Surrogate-model predictions for possibly hypothetical materials (not first-principles results).

Calculations on KAgAl2O7 [Pnma] with ML-r2SCAN meta-GGA yield an estimated E_gap of 1.54 eV.
Calculations on orthorhombic Co5In3Zn10Mg2 [Amm2] with ML-r2SCAN meta-GGA yield an estimated E_gap of 0.00 eV.
Calculations on InTaS3 [Pnma] with ML-r²SCAN+rVV10 yield an estimated E_gap of 0.14 eV.
Calculations on orthorhombic Cu4Pt3Mn [Immm] with ML-r2SCAN meta-GGA yield an estimated E_gap of 0.00 eV.
With ML-r2SCAN meta-GGA, we obtain for tetragonal In2CoRhLa6 [I4mm] an estimated E_gap of 0.00 eV.
With ML-r²SCAN+rVV10, we obtain for triclinic AgInHfNaRbCl10 [P-1] an estimated E_gap of 2.96 eV.
With ML-r2SCAN meta-GGA, we obtain for orthorhombic Ni2Se [Cmcm] an estimated E_gap of 0.00 eV.
Calculations on tetragonal InPt2La2 [P4/mbm] with ML-r2SCAN meta-GGA yield an estimated E_gap of 0.00 eV.
With ML-r²SCAN+rVV10, we obtain for rhombohedral PuY3K3S8 [R-3m] an estimated E_gap of 0.91 eV.
With ML-TASK, we obtain for Cd7Zn8SnSe8S8 [P1] an estimated E_gap of 1.72 eV.
With ML-r2SCAN meta-GGA, we obtain for rhombohedral TiNa2Te3O12 [R-3m] an estimated E_gap of 2.44 eV.
With ML-r²SCAN+rVV10, we obtain for tetragonal Sm2Be4PoBi6Te15 [I-42m] (remark: 4f levels left out) an estimated E_gap of 0.72 eV.